These calculated values have been blurred a little, so none is exact.

Using approximate HSE06, we find that the dopant energy at the interface relative to that in bulk Si₀.₂₅Ge₀.₇₅ for As_Ge or As_Si at the Ge/Si₀.₂₅Ge₀.₇₅(001) heterointerface (1.59×10¹⁴ cm⁻²) (remark: the alloy is an ordered stand-in) is about 0.05 eV.
Next is the interface of AlAsSb (Sb content 81.25%) with In₀.₆₈₇₅Ga₀.₃₁₂₅As₀.₃₇₅Sb₀.₆₂₅, pseudomorphic on GaSb(001), where approximate HSE06 + spin-orbit coupling puts the conduction-band offset (second layer minus the first layer) at about -0.93 eV.
For Auᵢ diffusion in aluminum nitride (q=-1), the migration barrier within the (0 0 1) plane at the approximate r2SCAN level of theory is 0.6 eV.
The table lists the approximate HSE06 metastable transition level (-3/-4) below E_c for a V_O-Ta_Hf pair in monoclinic ordered Hf₀.₅Zr₀.₅O₂ (Pc, No. 7, long-range-ordered alloy) as about 0.14 eV.
The value we adopt for the approximate r2SCAN with HSE06 band edges barrier height Φ_Bn of dinickel germanide deposited on CdZnTe₂(001) (remark: this method failed a lab check: a barrier's change between two contacts on one III–V crystal; this method failed a lab check: a barrier's change between two nitrides or other such compounds on Si or Ge) is 1.08 eV.
The approximate HSE06 + spin-orbit coupling functional places the electron SBH shift for Sn substituting for Si in atomic plane 4 of the interface between amorphous Ti₀.₅₀(Si,Ge)0.50 and Si₀.₅Ge₀.₅ (site 1, coordinated by 2 Ge and 2 Si, sample 13) at 0.07 eV.
The entry for GaSb/AlAs0.125Sb0.875 on GaSb(110) records the approximate HSE06 + spin-orbit coupling conduction-band offset (second layer minus the first layer) as 0.21 eV.
Note that the approximate HSE06 pair binding energy (isolated defects minus complex) for neutral pair from neutral constituents for a F_O-Ba_Hf pair in monoclinic hafnia (remark: the host may rearrange around Ba_Hf(0)) is 4.8 eV.
Checked the approximate r2SCAN E_seg,min for Si in Au at 750 K and got -0.8 eV.
The dopant energy at the interface relative to that in bulk In₀.₂₅Ga₀.₇₅N for Fe substituting for Ga or In at the In₀.₂₅Ga₀.₇₅N/GaN(0001) interface (2.85×10¹⁴ cm⁻²) (remark: a nearly equal site gives another shift), according to approximate HSE06, is about 0.06 eV.
Next is a Sn_Ga-Mg_Ga pair in β-gallium(III) oxide, where approximate HSE06 puts the donor level (+1/0) above E_v at 0.17 eV.
In approximate r2SCAN, the three-dimensional diffusion barrier (upper limit) associated with Agᵢ diffusion in rhombohedral aluminum oxide (R-3c, No. 167, corundum, q=+1) is about 1.62 eV.
With the approximate r2SCAN with HSE06 band edges functional, the barrier height Φ_Bp for NbRh₃ deposited on 6H-SiC(0001) (remark: this method failed its lab check) works out to about 1.2 eV.
